# Approximate values from a learned model

When a film of Hf2Si on AlGaN2(000-1) is calculated with ML-DFT-r2SCAN, the interfacial energy is -0.8 J m⁻².

When Si on Zn's site in Zn2SiO4 [Fd-3m] is calculated with ML-r²SCAN with HSE06 band edges (remark: further charges may be stable), the (1-/0) charge transition level above the VBM is 4.9 eV.

We ran ML-DFT-r2SCAN on a film of Nb6C5 on BAs(110) and found that its interfacial energy is 1.5 J m⁻².

When Zn3CuAg4As4S16 [P3m1] is calculated with ML-DFT-r2SCAN (remark: without LO-TO splitting), the top zone-centre optical mode is 414 cm-1.

We ran ML-r²SCAN+rVV10 on a-SiO2-CaO (molar ratio 86:14) (remark: a learned potential made the glass) and found that its formation energy per atom is -3.0 eV per atom.

We ran ML-DFT-r2SCAN on a neutral O vacancy in AgAlO2 [P63/mmc] (O-rich) and found that its energy of formation is 5.0 eV.

We ran ML-DFT-r2SCAN on Pt3Re on a-Al2O3 (remark: a learned potential made the glass) and found that its ideal work of separation with unrelaxed surfaces is 1.3 J m⁻².

We ran ML-r²SCAN, quasi-harmonic to first order on the Sc-Ta-Pd compound ScTa3Pd4 [R-3m] and found that its r2SCAN-calculated average linear thermal expansivity at T = 300 K is 10 ppm/°C.

We ran ML-DD-RSH-CAM on S on P's site in BaLaP2 [P-62m] (remark: further charges may be stable) and found that its (1-/0) charge transition level above the VBM is 0.6 eV.

When the tetragonal TaP(001)/cuprite Cu2O(110) interface is calculated with ML-r²SCAN+rVV10 (remark: this method failed a lab check), the work per unit area to separate the interface into two free surfaces is 4.1 J m⁻².

When Cmcm Ta3N5(001) on Cmcm BaPdS2(010) is calculated with ML-r²SCAN+rVV10 with HSE06 band edges, the valence band offset of Ta3N5 with respect to BaPdS2 is 0.0 eV.

When the (011) surface of Al2TiO5 [Cmcm] (from the bulk band edges) is calculated with ML-DFT-HSE06, the valence band maximum below the vacuum level is 7.8 eV.